These calculated values have been blurred a little, so none is exact

monoclinic ZrO2 (P21/c), O vacancy by approximate HSE → transition level above valence band (+2/+1) 3.9 eV
beta-trisilicon tetranitride (P6₃/m), C substituting for N (C_N) by approximate HSE → transition level above valence band (+1/0) 0.98 eV